ML-r2SCAN meta-GGA gives Ca3Sc3In4Ge2Pd3 in Pmm2 an estimated band gap of 0.0 eV.
ML-r²SCAN with HSE06 band edges gives Fe at the Zn position in ZnGa2SiAs4 in I-42m (in the growth regime where the defect forms most readily) (remark: further charges may be stable) a formation energy with Fermi level in mid gap of 0.8 eV.
ML-r²SCAN+U predicts that CaTi5O11 in Pnma (temperature: 300 K) has an isotopically pure lattice thermal conductivity of 3.2 W/(m K).
an ML model of a dielectric-dependent hybrid with spin–orbit coupling gives β-Al1.25La0.25Y0.5O3/β-Al0.75Ga1.25O3 on β-Ga2O3(001) (remark: this method failed a lab check) an electron barrier from the first layer into the second of -1.2 eV.
ML-r²SCAN+rVV10 gives the HfTe3 (001) (P2_1/m)/ZrSi2 (021) (Cmcm) interface (remark: this method failed a lab check) a work of separation of 0.6 J/m².
ML-r2SCAN meta-GGA gives the NiRu2B2(211) surface in P4/mbm a work function of 5.0 eV.
ML-r2SCAN meta-GGA predicts that Zr6Al2In9Rh in C2/m has a plasma frequency of 2.8 eV.
ML-r²SCAN+rVV10 predicts that Na8Al27As19 in R3 has a bulk modulus of 56 GPa.